Calculated results with some random noise added

| crystal | case | method | binding energy of the complex for Fermi level in the middle of the gap (positive = bound) [eV] |
|---|---|---|---|
| aluminum nitride (AlN) | oxygen–oxygen complex (O_N–O_N) | approximate HSE06 | -0.63 |